Estimates for ideal, clean interfaces

Formula & Method & Remark & Ideal work of separation [J m-2] \\
\hline
Pnma Sb$_{2}$Se$_{3}$(100) deposited on P4/nmm ThOS(001) & ML-estimated r2SCAN+rVV10 & - & 0.4 \\
Pm-3n Nb3Au(110) on P3221 SiO2(10-10) & ML-estimated r2SCAN+rVV10 & this method failed a lab check: work of separation & 3.5 \\
Pnma TiSi(001) deposited on Im$\bar{3}$m Ta(110) & ML-estimated r2SCAN+rVV10 & - & 3.8 \\
F-43m SiC(110) on Pm-3m Sr3BiN(110) & ML-estimated r2SCAN+rVV10 & - & 1.5 \\
P2$_{1}$/c Ca$_{3}$WO$_{6}$(010) deposited on F$\bar{4}$3m BeTe(110) & ML-estimated r2SCAN+rVV10 & - & 1.6 \\
R$\bar{3}$m Bi(01$\bar{1}$2) deposited on P$\bar{6}$m2 ZrTe(11$\bar{2}$0) & ML-estimated r2SCAN+rVV10 & - & 1.2 \\
Pm$\bar{3}$m ScAl$_{3}$(111) deposited on Pm$\bar{3}$m LuPd(110) & ML-estimated r2SCAN+rVV10 & - & 2.4 \\
C2/m Pt$_{3}$Si(110) deposited on P6/mmm YB$_{2}$(10$\bar{1}$1) & ML-estimated r2SCAN+rVV10 & - & 3.5 \\
Ru(0001) on Sn-ended Ti2SnC(0001) (211 MAX structure) & ML-estimated r2SCAN+rVV10 & this method has passed no lab check, and failed one on pairs that react & 3.9 \\
P6$_{3}$/mmc V$_{2}$AlC(0001) deposited on Pm$\bar{3}$n Mo$_{3}$Ge(110) & ML-estimated r2SCAN+rVV10 & - & 5 \\
P63/mcm Hf5Si3(0001) on P4/mmm TiAl(110) & ML-estimated r2SCAN+rVV10 & - & 3.2 \\
Im$\bar{3}$m Li(100) deposited on Cmcm Fe$_{3}$Al$_{2}$Si$_{4}$(010) & ML-estimated r2SCAN+rVV10 & - & 2.2 \\
R$\bar{3}$m B$_{6}$P(0001) deposited on P$\bar{3}$m1 MgO$_{2}$H$_{2}$(0001) & ML-estimated r2SCAN+rVV10 & - & 0.3 \\
P4/mmm FePt(101) on P63/mmc Ru(10-11) & ML-estimated r2SCAN+rVV10 & - & 4.7 \\
P63/mmc Hf3Al3C5(0001) on I4/m Ti5Te4(110) & ML-estimated r2SCAN+rVV10 & - & 1.3 \\
P63/mmc Ta4AlC3(0001) on P21/c MoO2(10-1) & ML-estimated r2SCAN+rVV10 & - & 3.8 \\